Estimates, from a fitted model

Columns: ML-estimated band gap [eV]; ML-estimated zero-frequency dielectric constant
PO0.3N0.72 3.61 7.0
Cd1 Mg2 Sb2 0.47 28.5
As1 Cd1 Na1 Se3 1.99 13.0
Mg2Si0.96Ge0.04 0.81 20.7
MgSb2Zn2 0.30 27.1
RbGd2Cu0.35Ag0.65S4 2.10 13.2
CsAg7Se4 0.60 16.0
La0.2Y0.8N0.94 1.54 73
Ni0.9Nb0.1O 3.26 12.8
Si1 Zn2 (No. 225) 0.90 20.2
Rb0.5Cs0.5PbI3 1.97 16.6
KTaGeS5 1.82 22.8
CsSn0.6Ge0.4Br3 1.93 20.1
Ba2 O8 P2 Zn1 6.20 8.8
AlAgGeTe4 0.95 12.7
K0.2In0.8GaS3 2.90 10.1
Te0.4C0.6 1.62 7.6
Cd1 Nd6 Se14 Si2 2.05 16.2
Ag1 Ge1 O4 Y1 3.44 10.3
SrHf0.6Ti0.4O3 (No. 221) 3.59 71
Cd3 Mn2 O12 Si3 2.63 10.5
Pd0.95Pt0.05SeS 0.62 16.4
Cs2AgIn0.5Sb0.5Br6 2.24 11.4
Ga0.1In0.9Ag1.75Sb5.75Se11 0.97 58
SrB2S3.97Se0.03 3.59 9.1
AgCu3HfSe4 1.60 9.3
As0.6P0.4 0.21 17.1
C8 Li4 O12 W1 3.17 6.0
Fe2 S3 0.82 16.9
Fe1 O4 Rb3 1.15 8.7
CuGa0.84In0.16S2 2.24 9.3
Sc0.4MnCr1.6S4 1.41 12.6